Estimated by a model fitted to DFT

Task: estimate the estimated r2SCAN+rVV10 result for Pnma Pt2Ge3 (001) on top of P4/mbm yttrium tetraboride (100).
Answer: work of separation 2.42 J m⁻²